These calculated values have been blurred a little, so none is exact.

Estimated grain boundary segregation energy per defect for the Co Σ5(310) GB with C inserted into cavity 1 (approximate r2SCAN (VASP)): about -0.7 eV.
Note on a Σ27(115) grain boundary in Co with H at interstitial sites 1 and 3 and substitutional Si at the tight site: grain boundary segregation energy per defect with approximate r2SCAN (VASP, mesh ang: 45) is about -0.5 eV.
Estimated grain boundary segregation energy per defect for a Σ17(223) boundary in copper with P inserted in cavity 1 and Si in cavity 2 (approximate r2SCAN (Ansatz, relaxing)): about 0.0 eV.
With exchange and correlation described by approximate LDA (VASP, on a learned potential's structure), the grain boundary segregation energy per defect for the Cu Σ5(310) GB with two O interstitials (sites 1 and 2) is about -1.4 eV.
Turning to a (10-15) grain boundary in Ru with C in hole 2 and C for its roomy atom and S for its tight atom, the approximate r2SCAN (Ansatz, relaxing) grain boundary segregation energy per defect amounts to about -0.87 eV.
Going by approximate LDA (Quantum ESPRESSO, on a learned potential's structure), the grain boundary segregation energy per defect for a Σ27(115) grain boundary in Ir with P in hole 1 and H in hole 3 should be -1.6 eV.
For a Σ7(123) grain boundary in Rh with O in hole 2, we find the approximate r2SCAN (Ansatz, on a learned potential's structure, grain ang: 14, mesh ang: 32, relaxed ang: 10) grain boundary segregation energy per defect to be about -0.8 eV.
